Properties predicted by machine learning for real and hypothetical materials:

| crystal | space group | method | result |
|---|---|---|---|
| triclinic MgO6PtSc2 | P1 | ML-r²SCAN+U | effective mass (holes) 3.4 m_e |
| orthorhombic H4LiNa2Rb | Cmcm | ML-DFT (r2SCAN) | effective mass (holes) 2.51 m_e |
| triclinic C10H10N4O8U | P-1 | ML-DFT (r2SCAN) | effective mass (holes) 11.0 m_e |
| K3Au3I8 | C2/c | ML-r²SCAN+rVV10 | effective mass (holes) 0.83 m_e |
| monoclinic BeLiPS4 | Pm | ML-DFT (r2SCAN) | effective mass (holes) 1.14 m_e |
| CaSc2O4 | P1 | ML-r²SCAN+U | effective mass (holes) 4.4 m_e |
| tetragonal BaMgSe2 | I-42d | ML-r²SCAN+rVV10 | effective mass (holes) 0.93 m_e |
| C18H20CdN6O8 | P-1 | ML-r²SCAN+rVV10 | effective mass (holes) 12.5 m_e |
| monoclinic F4OPd | P2_1/c | ML-r²SCAN+rVV10 | effective mass (holes) 5.1 m_e |
| triclinic Be7Hf8MgN16 | P1 | an ML model of a calculation of effective masses (r²SCAN on HSE06's structure, without spin-orbit coupling) | average hole effective mass 1.24 m_e |
| C10H16ClN2S4Sb | P-1 | ML-r²SCAN+rVV10 | effective mass (holes) 8.9 m_e |
| Cs2PdTeO6 | P-3m1 | ML-DFT (r2SCAN) | effective mass (holes) 6.2 m_e |
| triclinic As2Cs3H3O8 | P1 | ML-DFT (r2SCAN) | effective mass (holes) 21.2 m_e |
| monoclinic CuMoO3 | C2/m | ML-r²SCAN, averaged at 300 K, over all directions | average hole effective mass 3.3 m_e |
| orthorhombic Ca6HfSe8 | Pmm2 | ML-r²SCAN+rVV10 | effective mass (holes) 0.81 m_e |
| monoclinic LiRb3Sn2Zn2 | Pm | ML-DFT (r2SCAN) | effective mass (holes) 0.92 m_e |